Estimated by a model fitted to DFT

compound, method, remark, work of separation W_sep [J m-2]
hexagonal Ti3Al(10-10)/cubic TbHg(100) interface, surrogate r2SCAN+rVV10, -, 3.1
Pnma NiSi(011) on P63/mmc Tl(10-11), surrogate r2SCAN+rVV10, -, 1.44
Be(0001) on RuO2(110) (rutile structure), surrogate r2SCAN+rVV10, "this method has passed no lab check, and failed one on pairs that react", 3.87
cubic HfN(100)/tetragonal Ba2PbO4(001) interface, surrogate r2SCAN+rVV10, this method failed a lab check: work of separation, 3.19
hexagonal SrPd5(0001)/monoclinic ZrSe3(001) interface, surrogate r2SCAN+rVV10, this method failed a lab check: work of separation, 1.57
cubic Nb3Ge(111)/rhombohedral Bi2GeTe4(0001) interface, surrogate r2SCAN+rVV10, this method failed a lab check: work of separation, 2.18
MnP-type NiSi(210) covered by Ag(111), surrogate r2SCAN+rVV10, "this method has passed no lab check, and failed one on pairs that react", 2.2
P63mc Ru7B3(10-10) on Ibam V6Si5(010), surrogate r2SCAN+rVV10, -, 5.56
Fm-3m Pd(100) on Pnma PtSi(011), surrogate r2SCAN+rVV10, -, 3.82
orthorhombic CaAg(111)/cubic Ar(100) interface, surrogate r2SCAN+rVV10, this method failed a lab check: work of separation, 0.13
orthorhombic Ni2Si(101)/tetragonal Ta2B(101) interface, surrogate r2SCAN+rVV10, -, 4.63
R-3m SrSn2As2(0001) on R-3m PdCoO2(0001), surrogate r2SCAN+rVV10, -, 2.52
tetragonal FePt(101)/orthorhombic CaSO4(100) interface, surrogate r2SCAN+rVV10, this method failed a lab check: work of separation, 0.45
Fm-3m NiSi2(111) on F-43m BeSe(110), surrogate r2SCAN+rVV10, this method failed a lab check: work of separation, 0.46
hexagonal V2AlC(0001)/cubic TmIn3(110) interface, surrogate r2SCAN+rVV10, -, 3.12
cubic NiSi2(110)/cubic Sc3InN(110) interface, surrogate r2SCAN+rVV10, -, 2.2
cubic Rh(100)/cubic AlP(110) interface, surrogate r2SCAN+rVV10, this method failed a lab check: work of separation, 3.67
P63/mmc Dy(10-11) on P63/mcm Ti5Si3(0001), surrogate r2SCAN+rVV10, -, 2.81
Be(0001) on Mo-ended Mo3Si(110) (A15 structure), surrogate r2SCAN+rVV10, "this method has passed no lab check, and failed one on pairs that react", 4.26
P213 RuSi(100) on R-3m AgScO2(01-12), surrogate r2SCAN+rVV10, -, 1.71
orthorhombic BaCeO3(010)/cubic AlSb(110) interface, surrogate r2SCAN+rVV10, -, 0.9
P-3m1 TiTe2(0001) on Pm-3m Ca3PN(110), surrogate r2SCAN+rVV10, this method failed a lab check: work of separation, 0.85
cubic SrPd2(111)/cubic Na(110) interface, surrogate r2SCAN+rVV10, -, 0.98
P-3m1 SrZn2As2(10-11) on R-3m Cs2O(10-14), surrogate r2SCAN+rVV10, -, 0.82
Pm-3m YB6(110) on F-43m BeS(110), surrogate r2SCAN+rVV10, this method failed a lab check: work of separation, 0.8
cubic LiBr(100)/cubic Cs2TeBr6(111) interface, surrogate r2SCAN+rVV10, -, 0.2
cubic HfW2(100)/W(110) [Im-3m] interface, surrogate r2SCAN+rVV10, -, 5.63
Ti-terminated 211 MAX-type Ti2SnC(0001) covered by Pt3Sn(111), surrogate r2SCAN+rVV10, "this method has passed no lab check, and failed one on pairs that react", 4.87
tetragonal IrO2(100)/monoclinic MoTe2(001) interface, surrogate r2SCAN+rVV10, -, 0.52
cubic YNi2(100)/cubic Co(110) interface, surrogate r2SCAN+rVV10, -, 3.63
tetragonal ZrO2(001)/cubic BN(110) interface, surrogate r2SCAN+rVV10, -, 2.76
hexagonal MoN(11-20)/hexagonal AgCoO2(0001) interface, surrogate r2SCAN+rVV10, this method failed a lab check: work of separation, 2.51